CsTlZnF4 in I4mm by ML-r2SCAN shifted to the HSE06 gap -> Abbe number 35.1
V2As3Pb5O20F5 in I-4 by ML-r²SCAN -> polaron effective mass m*p (electron) 14.0 mₑ
FrRb3Ti2Bi2 in P3m1 by ML-r2SCAN+rVV10 -> density of states at the Fermi level with spin-orbit coupling 0.394 per eV per atom
C11H16O8 in P21 by ML-r²SCAN -> TD derived from the average phonon frequency 2153 K
SrMn2As2 in I4/mmm, (114) surface, from the bulk band edges by ML-r²SCAN -> electron affinity 3.14 eV
Cs3CoHCl3O14 in C2/m by ML-r2SCAN, of the electrons alone, at long wavelengths -> refractive index 1.626
Ba2LaBiO6 (001) in C2/m by ML-r²SCAN -> energy of filled surface states above the top of the valence band 0.253 eV
CdTiN2 in P4/nmm by ML-r²SCAN -> cohesive energy (E_coh) 4.65 eV per atom
Nb8Zn in I4/mmm by ML-r²SCAN -> crystal density 8.47 g/cm3
RbNa2SbO4 in I-42m by ML-r2SCAN shifted to the HSE06 gap -> photovoltaic efficiency limit of a 0.5 μm film from direct optical transitions 0.0 %
K5H28I8BrN4Cl8 in C2/c by ML-r2SCAN+rVV10 shifted to the HSE06 gap -> double refraction for 589 nm light 0.178
LaScNi4Ga2 in P-6m2 by ML-r²SCAN -> interband contribution to ε2 at 1.25 eV 19.3
orthorhombic CsCuO(100)/orthorhombic AlInN2(010) [wurtzite (10-10)] interface by ML-r2SCAN+rVV10 with HSE06 band edges -> conduction band offset ΔEc (positive if lower in AlInN2) 0.47 eV
ZrP2O5 in P-1 by ML-r2SCAN+rVV10 -> cohesive energy (E_coh) 5.95 eV per atom
In4Ga2S9 in P-3c1 by ML-r²SCAN -> TD derived from the average phonon frequency 373 K
Au4Pt3Cu2 in C2/m by ML-r²SCAN -> modulus of hydrostatic compression 189 GPa